Surrogate-model predictions

## P6/mmm NbB₂(10-11)/P6₃/mmc Zn(0001) junction
surrogate r²SCAN+rVV10 results
work of separation: 1.79 J m-2

## Pm-3m MgPd(110)/P4₂/mnm IrO₂(101) junction
surrogate r²SCAN+rVV10 results
work of separation: 2.81 J m-2

## Pmmn RuB2(001) on Imm2 Cu2SnTe3(101)
surrogate r²SCAN+rVV10 results
work of separation: 2.33 J m-2

## C2/c Cu₆Sn₅(001)/Pna2₁ CdP₂(100) junction
surrogate r²SCAN+rVV10 results
remark: this method failed a lab check: work of separation
work of separation: 1.15 J m-2